# Values estimated by a neural network for known or invented materials (not simulated directly)

[ML-DFT (r2SCAN)] triclinic Y3BO3S3 in P-1: CBM effective mass = 0.71 m_0
[ML-DFT (r2SCAN)] cubic Ni12Ce4Si in Im-3m: Drude plasma energy ħΩ_p = 2.01 eV